# Neural-network predictions

We ran ML-r2SCAN on Gd2InAs4RhO16 in I-4 and found that its hydrostatic bulk modulus is 146 GPa. When a neutral Al vacancy in orthorhombic Rh5Al3 in Cmmm (Al-rich) is calculated with ML-r2SCAN, the change of net moment is 0.00 μB. We ran ML-r2SCAN on Sr2Pd6ClB in C2/m and found that its highest plasma frequency is 3.21 eV. When trigonal NbFe2B4N2 in P3m1 is calculated with ML-r2SCAN, the lowest plasmon is 19.4 eV.